ML estimates.

ML-HSE06 + spin-orbit coupling run on GaSb/Cd0.375Mg0.625S0.875Se0.125 on GaAs(001) (remark: this method failed a lab check) finished: band offset CBM(second layer) − CBM(first layer) = -0.12 eV
ML-HSE06 + spin-orbit coupling run on interface of In0.6875Al0.3125As with Cd0.6875Hg0.3125S0.5Te0.5 on a (001) InP substrate (remark: this method failed a lab check) finished: band offset CBM(second layer) − CBM(first layer) = -0.32 eV